crystal	space group	system	theory	remark	result
Li7Ti9MnMo7S34	Imma	-	ML-r²SCAN	-	shear modulus 29.2 GPa
LuNb₂B₆	P6/mmm, no. 191	-	ML-r²SCAN	-	shear modulus 222 GPa
AlN	P6₃mc, no. 186	silicon at the aluminum position, under the most favorable growth conditions for the defect	ML-r2SCAN with HSE06 band edges	further charges may be stable	formation energy with Fermi level in mid gap -0.46 eV
NbI₃	C2/m, no. 12	-	ML-HSE06	-	electronic permittivity 6.35
SnMgLa	P6₃/mmc, no. 194	-	ML-r²SCAN	-	plasma frequency 2.63 eV
ordered In₁.₉₃₇₅Al₀.₀₆₂₅O₃	R3, no. 146	-	ML-HSE06	-	formation energy -1.64 eV per atom
Cu₂ZnSnS₄ (001) (I4̄) covered by Cu₃TaTe₄ (100) (P4̄3m)	-	-	ML-r2SCAN+rVV10 with HSE06 band edges	-	valence offset (film less substrate) -0.30 eV
glassy Hf₀.₈₄Ti₀.₁₆O₂	-	-	ML-r2SCAN+rVV10	a learned potential made the glass	Young's modulus 147 GPa
Sc3Ga on amorphous Al2O3	-	-	ML-r²SCAN	a learned potential made the glass; this method failed a lab check	effective work function 3.45 eV
Al0.6875Ga0.3125P/GaAs0.1875P0.8125 on GaAs(001)	-	-	ML-HSE06 + spin-orbit coupling	this method failed a lab check	electron barrier from the first layer into the second 0.28 eV
ZnSe (110)/Pt₃Si interface	-	-	ML-r²SCAN	-	interface energy 1.08 J/m²
AgTa₂NaO₆	Pbcm, no. 57	-	ML-HSE06	-	estimated band gap 3.51 eV
Ca3Cu2NiSn3	Fmmm	-	ML-HSE06	-	estimated band gap 0.00 eV
Tc₂Cd₆B₆O₂₁ (010) surface	P1̄, no. 2	-	ML-r2SCAN+U	-	surface energy 0.70 J/m²
Ir₃Sr (112̄9) surface	R3̄m, no. 166	-	ML-r2SCAN+rVV10	-	surface energy 1.86 J/m²
RuMgAu₄	F4̄3m, no. 216	-	ML-r²SCAN	-	plasma frequency 3.30 eV
GaAs₀.₅₆₂₅Sb₀.₄₃₇₅/In₀.₅Al₀.₅As₀.₈₁₂₅P₀.₁₈₇₅ heterostructure, pseudomorphic on GaAs₀.₅₆₂₅Sb₀.₄₃₇₅(110)	-	-	ML-HSE06 + spin-orbit coupling	this method failed a lab check	hole barrier from the first layer into the second 0.71 eV
glassy La₀.₃₅Sc₀.₃₃Ti₀.₁₇Zr₀.₁₅O₁.₆₆	-	-	ML-r2SCAN with HSE06's shift	a learned potential made the glass; this method failed a lab check	estimated Tauc gap 4.67 eV
a-Sm₀.₈Sc₀.₂O₁.₅ in contact with 4H-SiC	-	-	ML-r2SCAN with hybrid band edges	a learned potential made the glass; this method failed a lab check; 4f levels left out	electron barrier -0.15 eV
Sn₆Cu₃Ir₈Zr₇Sc₃Li₄Ge₄	Cm, no. 8	-	ML-r²SCAN	-	bulk modulus 142 GPa
BaGa on amorphous Al2O3 with 7 O/nm² between them	-	-	ML-r²SCAN	a learned potential made the glass; this method failed a lab check	effective work function 3.36 eV
KTa₀.₇₅Nb₀.₂₅O₃/CaZrO₃ heterostructure, pseudomorphic on SrTiO₃(001)	-	-	an ML model of a dielectric-dependent hybrid + spin-orbit coupling	this method failed a lab check	hole barrier from the first layer into the second 0.16 eV
Ti₈Na₃O₈N₄	P3̄m1, no. 164	-	ML-r²SCAN	-	bulk modulus 156 GPa
ScTi4P5	P-3m1	(10-10) surface	ML-r²SCAN	-	work function 4.51 eV